Surrogate-model predictions

At the surrogate r2SCAN level, N atom at an interstitial site in charge state +1 in SiO2 (α-quartz) shows a migration barrier of 1.36 eV.
At the surrogate HSE06 level, the I_S-C_i pair in zinc-blende ZnS (remark: shallow levels aren't counted) shows a 0/-1 thermodynamic level (from VBM) of 2.1 eV.
According to estimated HSE06, the 1NN complex of the Cl-on-O substitution with the K_Ga substitutional defect in β-Ga2O3 (remark: shallow levels aren't counted) has a thermodynamic charge transition level (+2/+1) from the valence band of 0.37 eV.
At the estimated HSE06 level, a complex of beryllium substituting for boron and chlorine replacing a nitrogen atom in cubic BN shows a binding energy (positive if they attract) (Be_B(-1) + Cl_N(+2) → Be_B–Cl_N(+1)) of 2.11 eV.
At the ML-predicted HSE06 level, As_O–V_O pair [+1] in ZrSiO4 (I41/amd) (zircon-type) shows a migration barrier of 2.78 eV.
At the ML-estimated HSE06 level, a complex of In substituting for C and Al at a site normally held by Si at nearest-neighbour separation in 3C-SiC (F-43m) shows a pair binding energy at total charge +1 of 1.65 eV.
According to estimated HSE06, a nearest-neighbor pair of substitutional Y on the Ge sublattice and N substituting for Ge in diamond-cubic Ge (Fd-3m) has a binding energy, neutral complex from neutral partners of 2.1 eV.
According to estimated HSE06, the first-neighbour pair formed by the Sn monovacancy and Si on the Sn sublattice in rutile SnO2 (P42/mnm) has a binding energy (positive if they attract) (Si_Sn(+1) + v_Sn(0) + h⁺ → Si_Sn–v_Sn(+2)) of 1.55 eV.
At the ML-estimated HSE06 level, Ga on Al's site next to Lu on Al's site in α-Al2O3 shows an equilibrium binding energy at the valence band's top of -0.09 eV.
At the ML-estimated HSE06 level, Y substituting for Al directly beside one Fe atom in place of a host Al atom in wurtzite AlN (P63mc) shows a binding energy of the pair in charge state 0 of 0.09 eV.
At the surrogate HSE06 level, an extra, interstitial Ni atom beside a Ti atom occupying a Hf site in polar orthorhombic HfO2 shows a binding energy (positive if they attract) (Ti_Hf(-2) + Ni_i(-2) → Ti_Hf–Ni_i(-4)) of 0.01 eV.
According to estimated HSE06, the Ti_Zn-Be_i pair in wurtzite ZnO (P63mc) has a binding energy (positive if they attract) (Ti_Zn(+2) + Be_i(+2) → Ti_Zn–Be_i(+4)) of -1.76 eV.
At the ML-HSE06 level, the 1NN complex of an interstitial Cr atom with substitutional Ge on the Zr site in monoclinic ZrO2 shows a binding energy of the pair in charge state -2 of 0.71 eV.
At the estimated HSE06 level, interstitial Co next to interstitial Li in rock-salt MgO (remark: shallow levels aren't counted) shows a +3/+2 level relative to the VBM of 2.6 eV.
According to ML-HSE06, the C_Si-Mn_i pair in hafnon, HfSiO4 (remark: shallow levels aren't counted) has a distance of the +3/+2 level below the conduction band of 5.25 eV.
At the surrogate HSE06 level, N in place of one O atom beside a Cu_Sn substitution in litharge-type SnO (remark: shallow levels aren't counted) shows a transition level above valence band (0/-1) of 0.5 eV.
At the estimated HSE06 level, a complex of S substituting for O and a F_i interstitial in bixbyite In2O3 (Ia-3) shows an energy lowering upon pairing, S_O(0) + F_i(-1) → S_O–F_i(-1) of 0.26 eV.
At the ML-HSE06 level, the Ba_Ga-Si_Ga complex in crystalline InGaZnO4, with Ga and Zn ordered in rows (remark: shallow levels aren't counted) shows a (+2/+1) level measured from the valence band maximum of 0.48 eV.
At the estimated HSE06 level, silver at a gallium site next to selenium replacing an arsenic atom in zinc-blende GaAs (remark: shallow levels aren't counted) shows a (0/-1) level measured from the valence band maximum of 0.29 eV.
At the ML-r2SCAN level, interstitial S atoms [0] in GeO2 (rutile) shows a migration barrier of 0.81 eV.
According to ML-estimated HSE06, the nearest-neighbour configuration of C at a site normally held by O and substitutional Sr on the Zr site in Hf0.5Zr0.5O2 in hafnia's polar orthorhombic form, with Hf and Zr in alternate (001) planes has an association energy for C_O(+4) + Sr_Zr(-2) → C_O–Sr_Zr(+2) of 1.9 eV.
At the ML-predicted r2SCAN level, chlorine migration by the vacancy mechanism in La2O3 (P-3m1) (hexagonal, on O's site, paired with a vacancy of O, charge +1) shows a kinetic barrier to long-range diffusion of 2.53 eV.
According to ML-r2SCAN, the +1 state of mobile interstitial W in C (Fd-3m) (diamond-cubic) has an energy barrier for diffusion (excluding formation) of 3.73 eV.
According to surrogate r2SCAN, interstitial B with charge +1 in CaF2 (fluorite-type) has a migration barrier of 0.9 eV.
According to ML-estimated HSE06, one H atom in an interstitial position adjacent to the Na-on-Ga substitution in wurtzite GaN has a binding energy when E_F lies at the conduction band's bottom of 1.51 eV.
According to ML-HSE06, an interstitial K atom immediately neighbouring a single Mn atom replacing Si in β-Si3N4 has a charge-conserving binding energy for Mn_Si(+1) + K_i(+1) → Mn_Si–K_i(+2) of -0.31 eV.
According to ML-estimated HSE06, interstitial Sn atoms, q = +4 in GaP (F-43m) (zinc-blende) has an activation energy for migration of 2.11 eV.
According to ML-HSE06, interstitial Cr next to interstitial Cr in silicon has a binding energy (positive if they attract) (Cr_i(+1) + Cr_i(+1) → Cr_i–Cr_i(+2)) of 0.21 eV.
According to estimated HSE06, B on Si's site next to interstitial Mn in zinc-blende SiGe (F-43m) (an ordered alloy) has a E_B (neutral) of 1.4 eV.
According to estimated r2SCAN, S in interstitial configuration with charge -2 in GaSb (F-43m) (zinc-blende) has a diffusion barrier of 1.16 eV.
According to ML-HSE06, the -1 state of B_int in rhombohedral LiTaO3 has a hopping barrier for long-range diffusion of 1.4 eV.
At the estimated HSE06 level, a complex of beryllium substituting for indium and sulfur substituting for phosphorus in zinc-blende InP (F-43m) shows a fixed-charge binding energy for Be_In(-1) + S_P(+1) → Be_In–S_P(0) of 0.43 eV.